Surrogate-model predictions.

compound  symmetry  case  functional  remark  result
tetragonal MgZn$_{4}$TeSe$_{4}$  No. 119  -  ML-r2SCAN+rVV10  -  predicted band gap 1.79 eV
melt-quenched amorphous TeO$_{2}$-Nb$_{2}$O$_{5}$-B$_{2}$O$_{3}$ (16.6 mol% Nb$_{2}$O$_{5}$ and 10.8 mol% B$_{2}$O$_{3}$, balance TeO$_{2}$)  -  -  ML-r2SCAN+rVV10  a learned potential made the glass  mass density (ρ) 4.90 g/cm3
C dissolved in Co at 500 K  -  -  ML-r²SCAN  -  grain-boundary segregation free energy ΔG$_{seg}$ -0.68 eV
La2Ni4In5  Fmmm  -  ML-r²SCAN  -  heat of formation -0.39 eV per atom
Si2Te2SeS  C2  (221) surface  ML-RPBE  -  DFT-RPBE adsorption energy E$_{ads}$ of O 0.03 eV
Sn$_{0.125}$Ge$_{0.875}$/Sn heterostructure, strained to Si$_{0.59375}$Ge$_{0.40625}$ (001)  -  -  ML-HSE06 + SOC  this method failed a lab check  VBO (Ge$_{0.875}$Sn$_{0.125}$ relative to Sn) 0.19 eV
F$\bar{4}$3m BN (100) covered by Pm$\bar{3}$m PrCd (100)  -  -  ML-r2SCAN+rVV10  this method failed a lab check  work per unit area to separate the interface into two free surfaces 3.48 J/m^2
monoclinic TiCa$_{2}$O$_{4}$  No. 15  -  ML-r2SCAN+U  -  heat of formation -3.37 eV per atom